Estimates, from a fitted model

# ML-estimated highest zone-center phonon frequency [THz]; ML-estimated ΔH_f [eV per atom]; ML-estimated shear modulus μ [GPa]; ML-estimated melting point [K]
Os₀.₇₅Ir₀.₂₅ is 6.21 -0.04 253 3000
CaGd2C3O10 (P21/m) is 44.6 -2.66 42.6 1400
Mn1 O6 S1 Sr2 is 32.1 -2.60 40.2 1500
C3 F3 Na2 O6 Pb2 is 43.9 -1.80 21.0 870
F6 Fe1 Sr2 is 14.5 -3.60 28.9 1300
Nb3 P1 (Pm3̄n) is 11.9 -0.68 98 2200
Si₀.₅₂Ge₀.₄₈ is 13.4 -0.05 61 1400
Ge₀.₄MnN₂Si₀.₆ is 27.6 -0.77 88 1800